Predictions of a model fitted to DFT for materials that may not exist (not first-principles results).

With ML-DFT (r2SCAN), we obtain for BaRh2SnP (I4mm) an estimated band gap of 0.00 eV.

Calculations on NaCuSeF (P4/nmm) with ML-r²SCAN+rVV10 yield an estimated band gap of 0.00 eV.

Calculations on Rb8Si2SeO7 (P-1) with ML-DFT (r2SCAN) yield an estimated band gap of 2.52 eV.

Calculations on Co3BiGe (Pnma) with ML-DFT (r2SCAN) yield an estimated band gap of 0.00 eV.

Calculations on Ga7Sn8RuF40 (P-1) with ML-DFT (r2SCAN) yield an estimated band gap of 1.18 eV.

With ML-DFT (r2SCAN), we obtain for Ti3Nb2Cu4Pd15 (P2) an estimated band gap of 0.00 eV.

With ML-r²SCAN+rVV10, we obtain for GaHSe (P42/mmc) an estimated band gap of 0.38 eV.

Calculations on Sr6PtAg5 (P63/mmc) with ML-DFT (r2SCAN) yield an estimated band gap of 0.00 eV.

With ML-DFT (r2SCAN), we obtain for Ca8AgN4 (Cmcm) an estimated band gap of 0.00 eV.

Calculations on Ta7Nb5 (P-1) with ML-DFT (r2SCAN) yield an estimated band gap of 0.00 eV.

With ML-DFT (r2SCAN), we obtain for Y2Ni4AlGe3 (P-4m2) an estimated band gap of 0.00 eV.

With ML-DFT (r2SCAN), we obtain for Sr2Hg7Bi (P1) an estimated band gap of 0.00 eV.

Calculations on PbGa26N27 (F-43m) with ML-r²SCANh yield an estimated band gap of 0.03 eV.

With ML-DFT (r2SCAN), we obtain for LiYB4 (Cmmm) an estimated band gap of 0.00 eV.

With ML-r²SCAN+rVV10, we obtain for Ag2Sn2Te3 (P6322) an estimated band gap of 0.08 eV.

Calculations on Au4PCl (I41/amd) with ML-r²SCAN+rVV10 yield an estimated band gap of 0.00 eV.

With ML-DFT (r2SCAN), we obtain for Zr3RhN (Cmcm) an estimated band gap of 0.00 eV.

With ML-DFT (r2SCAN), we obtain for VIrO4 (Cmmm) an estimated band gap of 0.00 eV.

With ML-DFT (r2SCAN), we obtain for Mg8Zr4FeHg3Rh16 (P21/m) an estimated band gap of 0.00 eV.

With ML-DFT (r2SCAN), we obtain for Ba2Pt3 (C2/m) an estimated band gap of 0.00 eV.

Calculations on KSc5Se8 (C2/m) with ML-r²SCAN+rVV10 yield an estimated band gap of 1.29 eV.

With ML-DFT (r2SCAN), we obtain for ordered Cs0.5Rb0.5AlZnAg3 (P6/mmm) an estimated band gap of 0.00 eV.

Calculations on Rb2CoI4 (P21/m) with ML-r²SCAN+U yield an estimated band gap of 2.67 eV.

Calculations on Ti4IrCo5 (P4/mmm) with ML-DFT (r2SCAN) yield an estimated band gap of 0.00 eV.

Calculations on ordered W0.75Mo0.25C (Fmm2) with ML-DFT (r2SCAN) yield an estimated band gap of 0.00 eV.

Calculations on Ca8CuNa2 (C2/m) with ML-DFT (r2SCAN) yield an estimated band gap of 0.00 eV.

With ML-DFT (r2SCAN), we obtain for Sr6Ga2Si6S3 (P4/nmm) an estimated band gap of 0.00 eV.

With ML-r²SCAN+rVV10, we obtain for ScIn3SbSe2 (P1) an estimated band gap of 0.00 eV.

With ML-r²SCAN+rVV10, we obtain for C10H12Br4CoN2 (P-1) an estimated band gap of 1.79 eV.

Calculations on NiTiGa6N6F6 (P312) with ML-r²SCAN+rVV10 yield an estimated band gap of 0.92 eV.

Calculations on Ta3Mo4Mn (Im-3m) with ML-DFT (r2SCAN) yield an estimated band gap of 0.00 eV.

Calculations on ordered Al2.5Ga2.5Te6 (C2/m) with ML-r²SCAN+rVV10 yield an estimated band gap of 1.23 eV.